NiAu₂O₄ (C2/c), temperature: 300
functional: ML-r²SCAN
Tr(κ_L)/3 of the isotopically pure material at room temperature (BTE, r2SCAN functional): 7.2 W/m-K

amorphous SiO2/HfO2 with an oxide layer of 75% W and 25% V
functional: ML-r²SCAN
remark: a learned potential made the glass; this method failed a lab check; the HfO2 is largely crystalline
threshold voltage shift: -0.213 V

amorphous AlSiSrOxNy (Al:Si:Sr = 53:34:13, O:N = 91:9)
functional: ML-r²SCAN
remark: a learned potential made the glass
estimated band gap including tail states: 3.69 eV

Ba₆Si₃O₁₀(O₂)₂ (C2/c)
functional: ML-HSE06
estimated band gap: 5.35 eV

SrY₂F₈ (P4/m)
functional: ML-r²SCAN
ε_∞: 2.39

Zn3PdAu2 (P4/mmm)
functional: ML-r²SCAN
heat of formation: -0.34 eV per atom

Cu₂CdSiTe₂S₂ (Fmm2), substitutional Fe on the Cd site (FeCd)
functional: ML-HSE06
remark: further charges may be stable
(0/-1) level relative to the valence band maximum: 1.10 eV

Na₂Mg₂PtH₆ (Pnma), (014) surface plane, from the bulk band edges
functional: ML-r²SCAN
ionisation energy: 4.01 eV